Values estimated by a neural network for known or invented materials (not first-principles results).

Q: What does ML-r2SCAN with HSE06 band edges give for Pb on Bi's site in Bi2O3 [P21/c] (in the growth that favours it most) (remark: further charges may be stable)?
A: The midgap formation energy is 0.07 eV.

Q: What does ML-r2SCAN with HSE06 band edges give for nitrogen replacing oxygen in monoclinic MgMoO4 [C2/m, monoclinic] (Δμ at the growth limit of lowest defect ΔH_f) (remark: further charges may be stable)?
A: The midgap formation energy is 3.21 eV.

Task: estimate the ML-r2SCAN with HSE06 band edges result for a sulfur self-interstitial in orthorhombic Cd2GeS4 [Pnma, orthorhombic] (Δμ at the growth limit of lowest defect ΔH_f) (remark: further charges may be stable).
Answer: midgap formation energy 1.36 eV

Task: estimate the ML-r2SCAN+rVV10 with HSE06 band edges result for aluminum replacing beryllium in tetragonal Cd4BeSe5 [I-4, tetragonal] (Δμ at the growth limit of lowest defect ΔH_f) (remark: further charges may be stable).
Answer: midgap formation energy -0.70 eV

Q: What does an ML model of the study of a defect (r2SCAN, against HSE06's band edges) give for rhodium replacing germanium in chalcopyrite MgGeP2 (remark: further charges may be stable)?
A: The defect formation energy (DFE) with E_F at the center of the band gap, under defect-favoring growth conditions is 3.02 eV.

Task: estimate the ML model of the study of a defect (r2SCAN+rVV10, against HSE06's band edges) result for interstitial Al in Rb3TaTeSe3 [R3m] (remark: further charges may be stable).
Answer: defect formation energy (DFE) with E_F at the center of the band gap, under defect-favoring growth conditions 2.72 eV

Q: What does ML-r2SCAN+rVV10 with HSE06 band edges give for bromine replacing selenium in tetragonal AgGa2PSe2 [I-4m2, tetragonal] (Δμ at the growth limit of lowest defect ΔH_f) (remark: further charges may be stable)?
A: The midgap formation energy is 0.93 eV.

Q: What does ML-r2SCAN+rVV10 with HSE06 band edges give for gallium replacing yttrium in rhombohedral Y2Te2S [R-3m, rhombohedral] (Δμ at the growth limit of lowest defect ΔH_f) (remark: further charges may be stable)?
A: The midgap formation energy is 1.16 eV.